Calculated results with some random noise added

Within approximate HSE06, a complex of Ca at a Ga site and Cd substituting for Ga in wurtzite GaN is found to have a E(+1/0) − E_VBM of -0.1 eV.

Within approximate HSE06, the Ca_Hf-Lu_Hf pair in monoclinic HfO2 (P21/c) (remark: the host may rearrange around Ca_Hf–Lu_Hf(-1); the host may rearrange around Ca_Hf(0)) is found to have a charge-conserving binding energy for Ca_Hf(0) + Lu_Hf(-1) → Ca_Hf–Lu_Hf(-1) of 0.78 eV.

The Si_Al-H_i complex in α-Al2O3 was studied in approximate HSE06, where its binding energy for all-neutral constituents equals 3.03 eV.

The 1NN complex of substitutional N on the O site with substitutional La on the Hf site in HfZrO4 (Pc) (an ordered alloy) was studied in approximate HSE06 (remark: La_Hf–N_O(+4) has rearranged away from the named sites; La_Hf–N_O(+4) may not be converged; the host may rearrange around N_O(+5); N_O(+5) may not be converged), where its pair binding energy at total charge +4 equals 1.37 eV.

A single C atom replacing Si directly beside a single O atom replacing C in 4H-SiC (P63mc) was studied in approximate HSE06, where its transition level for +1/0 relative to the VBM equals 2.5 eV.

Within approximate HSE06, Cl on O's site next to Ge on Zr's site in monoclinic ZrO2 is found to have a defect-pair binding energy for Cl_O(+1) + Ge_Zr(-2) → Cl_O–Ge_Zr(-1) of 0.66 eV.

Within approximate HSE06, the Cl_O-N_O pair in monoclinic Ga2O3 is found to have a binding energy with the Fermi level at the conduction band's bottom of 0.87 eV.

Within approximate HSE06, the C_Si-P_Si complex in zinc-blende SiGe (F-43m) (an ordered alloy) (remark: C_Si–P_Si(+1) can rearrange into a lower defect; C_Si–P_Si(0) can rearrange into a lower defect; at or just beyond a band edge in HSE06) is found to have a E(+1/0) − E_VBM of 0.94 eV.

Within approximate r2SCAN, Co hopping via vacancies in Ni (Fm-3m) (fcc, on Ni's site, paired with a vacancy of Ni) is found to have a migration barrier (in all three dimensions) of 1.47 eV.

The nearest-neighbour pair of Si occupying one Sc site and a vacancy left by a missing O atom in bixbyite Sc2O3 was studied in approximate HSE06, where its charge-neutral pair binding energy equals 0.96 eV.

Within approximate HSE06, a single P atom replacing Se immediately neighbouring an empty W lattice site in bulk 2H-WSe2 (remark: P_Se–v_W(-3) may not be converged; P_Se–v_W can rearrange into a lower defect) is found to have a Fermi-level-dependent binding energy at the conduction band's bottom of -0.14 eV.

The +1 state of diffusing Co interstitials in cubic BN (unpaired electrons: 2) was studied in approximate r2SCAN, where its hopping barrier for long-range diffusion (in all three dimensions) equals 0.95 eV.

Within approximate HSE06, the P_Si-Ti_Si pair in β-Si3N4 (P63/m) is found to have a transition level for +1/0 relative to the VBM of 2.85 eV.

Within approximate r2SCAN, vacancy-mediated Ni_Ta (V_Ta partner) in TaC (rock-salt) is found to have an activation energy for migration (in all three dimensions) of 3.84 eV.

Within approximate HSE06, the nearest-neighbour pair of interstitial K and the Mg_Si substitutional defect in α-quartz SiO2 is found to have a charge-conserving binding energy for Mg_Si(-2) + K_i(+1) → Mg_Si–K_i(-1) of 2.49 eV.

Within approximate HSE06, the O vacancy beside substitutional N on the O sublattice in hexagonal La2O3 (P-3m1) (remark: a level of N_O–v_O may be missing) is found to have a binding energy evaluated at the conduction band's bottom of -0.26 eV.

P on interstitial sites in the -1 charge state in ZnSe (zinc-blende) was studied in approximate r2SCAN, where its migration barrier (in all three dimensions) equals 0.57 eV.

The Ge_Si-V_Si complex in silicon was studied in approximate HSE06, where its +2/+1 charge-state transition energy above the VBM equals -0.2 eV.

Vacancy-mediated carbon diffusion in SrTiO3 (I4/mcm) (tetragonal, on O's site, paired with a vacancy of O, charge 0) was studied in approximate r2SCAN, where its kinetic barrier to long-range diffusion (in all three dimensions) equals 2.08 eV.

Within approximate HSE06, Mn_int in charge state +2 in zinc-blende ZnTe (unpaired electrons: 5) is found to have a diffusion barrier (in all three dimensions) of 0.37 eV.

The As_Ge-V_Ge pair [-2] in germanium (unpaired electrons: 1) was studied in approximate r2SCAN (remark: At the lowest form or the saddle a carrier is only weakly bound, and spreads over much of the supercell; The program warned of excitonic_instability at the lowest form or on the highest hop, so an electronic state may not be the lowest), where its kinetic barrier to long-range diffusion (in all three dimensions) equals 0.84 eV.

Within approximate HSE06, substitutional Ga on the Mg sublattice next to N substituting for O in periclase (MgO) is found to have a stabilization energy of the pair in Ga_Mg(+1) + N_O(0) → Ga_Mg–N_O(+1) of 0.15 eV.

Zr on Y's site next to a vacancy of O in cubic Y2O3 (Ia-3) was studied in approximate HSE06, where its binding energy (positive if they attract) (Zr_Y(-1) + v_O(-1) → Zr_Y–v_O(-2)) equals 0.4 eV.

La on Ca's site next to a vacancy of F in fluorite CaF2 was studied in approximate HSE06 (remark: the host may rearrange around La_Ca(-1)), where its binding energy for La_Ca(-1) + v_F(-1) → La_Ca–v_F(-2) equals -0.11 eV.